Estimated by a model fitted to DFT

When a Pm-3m PrCd (110)/Cmc21 Rb2Se3 (010) junction is calculated with estimated r2SCAN+rVV10 (remark: this method failed a lab check: work of separation), the work of separation is 1.39 J/m².
When the vanadium carbide (001)–niobium (110) interface is calculated with estimated r2SCAN+rVV10 (remark: this method has passed no lab check, and failed one on pairs that react), the work of separation is 4.19 J/m².
When a Fm-3m cobalt (111)/Fm-3m silver (111) junction is calculated with estimated r2SCAN+rVV10, the work of separation is 2.69 J/m².
When Pnma HfSi(001) on P4/nmm ZrS(001) is calculated with estimated r2SCAN+rVV10, the work of separation is 1.45 J/m².
We ran estimated r2SCAN+rVV10 on Fm-3m Ir2P(111) on Pbam Pb3O4(100) (remark: this method failed a lab check: work of separation) and found that its work of separation is 1.37 J/m².
When Pmc21 AlInN2(010) [wurtzite (10-10)] on I41/amd CaCrO4(110) is calculated with estimated r2SCAN+rVV10, the work of separation is 0.92 J/m².
We ran estimated r2SCAN+rVV10 on P63/mmc Sm(0001) on P-3m1 AgScSe2(10-10) (remark: this method failed a lab check: work of separation) and found that its work of separation is 2.14 J/m².
When P63/mmc Co(0001) on Pbcn Mo2C(010) is calculated with estimated r2SCAN+rVV10, the work of separation is 4.32 J/m².
When I4/m Nb4N5(001) on Pnma Pt2Ge3(201) is calculated with estimated r2SCAN+rVV10, the work of separation is 1.5 J/m².
When a Fm-3m terbium monotelluride (100)/P-4m2 AlInAs2 (112) [zincblende (110)] junction is calculated with estimated r2SCAN+rVV10 (remark: this method failed a lab check: work of separation), the work of separation is 0.76 J/m².
When an Ibam V6Si5 (010)/Pm-3m AuZn (100) junction is calculated with estimated r2SCAN+rVV10, the work of separation is 3.06 J/m².
When a Fd-3m carbon (110)/Fm-3m lithium sulfide (110) junction is calculated with estimated r2SCAN+rVV10, the work of separation is 0.86 J/m².
When a F-43m aluminum arsenide (100)/P4/nmm thorium oxysulfide (001) junction is calculated with estimated r2SCAN+rVV10, the work of separation is 1.16 J/m².
We ran estimated r2SCAN+rVV10 on a Pnma titanium monosilicide (210)/Pm-3m HoRh (110) junction and found that its work of separation is 2.77 J/m².
When a R-3c titanium(III) oxide (11-20)/Pnma germanium selenide (100) junction is calculated with estimated r2SCAN+rVV10 (remark: this method failed a lab check: work of separation), the work of separation is 0.59 J/m².
When Fm-3m Co2MnAl(111) on Im-3m Fe(110) is calculated with estimated r2SCAN+rVV10, the work of separation is 4.94 J/m².
We ran estimated r2SCAN+rVV10 on F-43m GaN(111)B on P63/mmc WS2(0001) and found that its work of separation is 0.47 J/m².
When a P63/mmc technetium (0001)/P42/mmc platinum(II) sulfide (101) junction is calculated with estimated r2SCAN+rVV10 (remark: this method failed a lab check: work of separation), the work of separation is 2.87 J/m².
We ran estimated r2SCAN+rVV10 on R-3m RbHoS2(0001) on P-3m1 Ge2As2Te5(0001) and found that its work of separation is 0.29 J/m².
When a Fm-3m palladium (111)/Fm-3m iridium (111) junction is calculated with estimated r2SCAN+rVV10, the work of separation is 4.8 J/m².
We ran estimated r2SCAN+rVV10 on a P-3m1 calcium iodide (0001)/F-43m silicon carbide (110) junction and found that its work of separation is 0.23 J/m².
We ran estimated r2SCAN+rVV10 on a P21/m tantalum trisulfide (10-1)/I4/mcm dicobalt boride (101) junction and found that its work of separation is 1.51 J/m².
We ran estimated r2SCAN+rVV10 on Pm-3m TmIn3(110) on P6/mmm TiB2(10-11) and found that its work of separation is 2.31 J/m².
We ran estimated r2SCAN+rVV10 on Im-3m Ta(110) on I4/mmm MoSi2(101) and found that its work of separation is 4.56 J/m².
We ran estimated r2SCAN+rVV10 on a Cmcm Pd3Te2 (010)/F-43m cadmium sulfide (110) junction (remark: this method failed a lab check: work of separation) and found that its work of separation is 0.83 J/m².
When P21/m Pt6Si5(001) on P-3m1 TiSe2(0001) is calculated with estimated r2SCAN+rVV10, the work of separation is 1.4 J/m².
We ran estimated r2SCAN+rVV10 on a Fm-3m silver (110)/C2/m HgCdO2 (11-1) junction (remark: this method failed a lab check: work of separation) and found that its work of separation is 1.2 J/m².
We ran estimated r2SCAN+rVV10 on Pnma SrZrO3(010) on I-42d CdSnP2(100) and found that its work of separation is 0.7 J/m².
We ran estimated r2SCAN+rVV10 on Fd-3m TiW(110) [bcc (110)] on R-3m PtCoO2(0001) and found that its work of separation is 7.35 J/m².
We ran estimated r2SCAN+rVV10 on a P6/mmm LaCu2 (0001)/Fdd2 gold(III) oxide (110) junction (remark: this method failed a lab check: work of separation) and found that its work of separation is 6.46 J/m².
We ran estimated r2SCAN+rVV10 on a Cmcm Y3Ge4 (001)/P21/c Co2Al9 (101) junction and found that its work of separation is 2.22 J/m².
When a P42/mnm dititanium nitride (210)/P63/m silicon nitride (10-10) junction is calculated with estimated r2SCAN+rVV10 (remark: this method failed a lab check: work of separation), the work of separation is 3.35 J/m².